Q: What does ML-r²SCAN give for Cs2EuTa5O15 in Pbam, #55?
A: The mean electron effective mass is 20.9 m_e.

Q: What does ML-r²SCAN give for LiIr(SO4)2 in C2/m, #12?
A: The mean electron effective mass is 1.88 m_e.

Q: What does ML-r2SCAN+rVV10 give for BaHfBr6 in C2/m, #12?
A: The mean electron effective mass is 1.39 m_e.

Task: estimate the ML-r²SCAN result for RbYTe2 in P63/mmc.
Answer: mean electron effective mass 0.54 m_e

Task: estimate the ML-r2SCAN+rVV10 result for Ba2UAs3 in C2/m, #12.
Answer: mean electron effective mass 5.1 m_e

Q: What does ML-r²SCAN give for Mg2Sc2Ga4O11 in P2/m, #10?
A: The mean electron effective mass is 0.40 m_e.

Task: estimate the ML-r2SCAN+rVV10 result for Tl3Bi2SbS6 in C2/m.
Answer: mean electron effective mass 0.184 m_e

Task: estimate the ML-r2SCAN+U+rVV10 result for VN2F4 in P2/m.
Answer: mean electron effective mass 24.8 m_e

Q: What does ML-r²SCAN give for Sr2NdLaO6 in P21/c?
A: The mean electron effective mass is 2.30 m_e.

Task: estimate the ML-r2SCAN+U result for Co2Fe3Sc(PO4)6 in R3, #146.
Answer: mean electron effective mass 20.9 m_e

Q: What does ML-r2SCAN+rVV10 give for C5H4N2O5Sr in P2_1/c, #14?
A: The mean electron effective mass is 6.6 m_e.

Task: estimate the ML-r2SCAN+rVV10 result for C6H6BiI4N3 in P-1, #2.
Answer: mean electron effective mass 3.2 m_e

Q: What does ML-r2SCAN+rVV10 give for Pb3LaMo4O15N in P1, #1?
A: The mean electron effective mass is 4.2 m_e.

Task: estimate the ML-r²SCAN result for RbSr4Sb3O12 in Im-3m, #229.
Answer: mean electron effective mass 0.38 m_e

Task: estimate the ML-r²SCAN result for La2MgTi3O10 in I-4m2, #119.
Answer: mean electron effective mass 0.68 m_e

Task: estimate the ML-r²SCAN result for Li4U2SnGeSe8 in P-1.
Answer: mean electron effective mass 9.7 m_e

Q: What does ML-r²SCAN give for ZnGa2S4 in P-3m1?
A: The mean electron effective mass is 0.228 m_e.

Task: estimate the ML-r2SCAN+rVV10 result for BaThF6 in Pmma, #51.
Answer: mean electron effective mass 21.2 m_e

Q: What does ML-r²SCAN give for NaTaN2 in Cmc21?
A: The mean electron effective mass is 0.83 m_e.

Q: What does ML-r²SCAN give for ordered Ge0.9Si0.1 in I-4, #82?
A: The mean electron effective mass is 0.140 m_e.

Q: What does ML-r2SCAN+U give for KNa4BO4 in Pbca?
A: The mean electron effective mass is 0.49 m_e.

Q: What does ML-r²SCAN give for Li2SrCl4 in I-42d?
A: The mean electron effective mass is 0.53 m_e.

Task: estimate the ML-r²SCAN result for DySnO3 in P2_1/m, #11.
Answer: mean electron effective mass 0.82 m_e

Q: What does ML-r²SCAN give for LiNa(BH4)2 in R-3m, #166?
A: The mean electron effective mass is 0.69 m_e.

Q: What does ML-r2SCAN+U give for Rb2Mn(SeO4)2·2H2O in P-1?
A: The mean electron effective mass is 0.56 m_e.

Q: What does ML-HSE give for CeIrBr4Cl4 in Fdd2?
A: The mean electron effective mass is 21.6 m_e.

Q: What does ML-r²SCAN give for Ra4GeN4 in C2/m, #12?
A: The mean electron effective mass is 0.35 m_e.

Task: estimate the ML-r2SCAN+U result for NiFe2O(PO4)2 in Pnma, #62.
Answer: mean electron effective mass 13.0 m_e

Q: What does ML-r²SCAN give for NaSrGaN2 in C2/m, #12?
A: The mean electron effective mass is 0.242 m_e.

Q: What does ML-r2SCAN+rVV10 give for K2PrSbTe4 in P2/m?
A: The mean electron effective mass is 0.30 m_e.

Task: estimate the ML-HSE06 with spin-orbit coupling where it matters, over all directions result for SrGeTiO5 in P21/c (carriers: electrons).
Answer: mean electron effective mass 1.35 m_e

Q: What does ML-r²SCAN give for C4H14F4N2O2V in P-1, #2?
A: The mean electron effective mass is 24.7 m_e.